Values estimated by a neural network:

## cubic LaSe(100)/trigonal CaMg₂Bi₂(0001) stack
ML-r2SCAN+rVV10 with HSE06 band edges results
remark: this method failed a lab check
electron Schottky barrier: 0.2 eV

## γ′-Cu₃Al(100)/orthorhombic PbZrO₃(001) stack
ML-r2SCAN+rVV10 with HSE06 band edges results
remark: this method failed a lab check
electron Schottky barrier: 0.7 eV

## C49 ZrSi₂(001)/rhombohedral CdCl₂(0001) stack
ML-r2SCAN+rVV10 with HSE06 band edges results
remark: this method failed a lab check
electron Schottky barrier: 0.4 eV

## I4/mcm CoSn2(101) on Fm-3m NaCl(100), fit 2
ML-r2SCAN+rVV10 with HSE06 band edges results
remark: this method failed a lab check
electron Schottky barrier: 3.1 eV

## fluorite-type PrH₂(111)/hexagonal InN(101̄0) stack
ML-r2SCAN+rVV10 with HSE06 band edges results
remark: this method failed a lab check; 4f levels left out
electron Schottky barrier: -0.8 eV

## Pm-3m ScRh3(100) on I-42m Cu2CdSiTe4(001)
ML-r2SCAN+rVV10 with HSE06 band edges results
remark: this method failed a lab check
electron Schottky barrier: 0.7 eV

## Pbcn Mo2C(010) on Cmc21 K2S3(100), fit 2
ML-r2SCAN+rVV10 with HSE06 band edges results
remark: this method failed a lab check
electron Schottky barrier: 1.6 eV

## fcc Pt(100)/wolframite InNbO₄(110) stack
ML-r2SCAN+rVV10 with HSE06 band edges results
remark: this method failed a lab check
electron Schottky barrier: 1.9 eV

## cubic TiW(100) [bcc (100)]/trigonal La₂O₂Se(0001) stack
ML-r2SCAN+rVV10 with HSE06 band edges results
remark: this method failed a lab check
electron Schottky barrier: 0.7 eV

## fcc Ag(110)/rhombohedral Bi₂Te₃(0001) stack
ML-r2SCAN+rVV10 with HSE06 band edges results
remark: this method failed a lab check
electron Schottky barrier: -0.8 eV

## hexagonal Hf(0001)/hexagonal CaAgP(101̄0) stack
ML-r2SCAN+rVV10 with HSE06 band edges results
remark: this method failed a lab check
electron Schottky barrier: -0.1 eV

## hexagonal Ti(0001)/cubic BAs(111)B stack
ML-r2SCAN+rVV10 with HSE06 band edges results
remark: this method failed a lab check
electron Schottky barrier: 1.0 eV

## α-Ga(001)/cubic PtP₂(100) stack
ML-r2SCAN+rVV10 with HSE06 band edges results
remark: this method failed a lab check
electron Schottky barrier: 1.1 eV

## hexagonal YGa₂(101̄1)/tetragonal CdZnTe₂(100) [zincblende (110)] stack
ML-r2SCAN+rVV10 with HSE06 band edges results
remark: this method failed a lab check
electron Schottky barrier: 0.5 eV

## Im-3m Cs(100) on Fm-3m CaS(100)
ML-r2SCAN+rVV10 with HSE06 band edges results
remark: this method failed a lab check
electron Schottky barrier: 0.1 eV

## P42/mnm IrO2(100) on Fd-3m C(111), fit 3
ML-r2SCAN+rVV10 with HSE06 band edges results
remark: this method failed a lab check
electron Schottky barrier: 4.2 eV

## cubic TiRu(111)/tetragonal BaTiO₃(100) stack
ML-r2SCAN+rVV10 with HSE06 band edges results
remark: this method failed a lab check
electron Schottky barrier: 0.2 eV

## tetragonal Zr₃Ge(100)/trigonal GeO₂(011̄1) stack, lattice match 2
ML-r2SCAN+rVV10 with HSE06 band edges results
remark: this method failed a lab check
electron Schottky barrier: 0.3 eV

## WC-type ZrTe(101̄1)/wurtz-stannite Cu₂MgSiS₄(110) stack
ML-r2SCAN+rVV10 with HSE06 band edges results
remark: this method failed a lab check
electron Schottky barrier: 1.3 eV

## Pm-3m YPd3(100) on I41/a BaMoO4(001)
ML-r2SCAN+rVV10 with HSE06 band edges results
remark: this method failed a lab check
electron Schottky barrier: 0.8 eV

## rutile RuO₂(100)/rhombohedral MgPdF₆(011̄2) stack
ML-r2SCAN+rVV10 with HSE06 band edges results
remark: this method failed a lab check
electron Schottky barrier: 0.8 eV

## cubic LaPd₃(111)/monoclinic MgMoO₄(110) stack
ML-r2SCAN+rVV10 with HSE06 band edges results
remark: this method failed a lab check
electron Schottky barrier: 0.9 eV

## hexagonal Zr(0001)/tetragonal NiF₂(101) stack
ML-r2SCAN+rVV10 with HSE06 band edges results
remark: this method failed a lab check
electron Schottky barrier: 2.4 eV

## P63/mmc V2AlC(0001) on R-3m Bi2Te3(0001)
ML-r2SCAN+rVV10 with HSE06 band edges results
remark: this method failed a lab check
electron Schottky barrier: -0.7 eV